Estimates from a network trained on simulations for possibly hypothetical materials.

Within ML-HSE06 + SOC, the In0.1875Ga0.8125As/In0.0625Al0.8125Ga0.125P heterojunction, strained to GaAs (110) (remark: this method failed a lab check) is found to have an electron barrier from the first layer into the second layer of 0.09 eV.
Zr5V14ZnAgW (P4/mmm, No. 123) was studied in ML-r2SCAN, where its formation energy equals 0.04 eV/atom.
The point defect F_O in Be6Zn2Mo3O17 (P1, No. 1) (in the growth regime where the defect forms most readily) was studied in ML-r2SCAN with HSE06 band edges (remark: further charges may be stable), where its formation energy ΔE_f with the Fermi level at the center of the bandgap equals -0.01 eV.
Within ML-r2SCAN, ScHf8Co9Ni3Sn9 (P31m, No. 157) is found to have a bulk modulus of 142 GPa.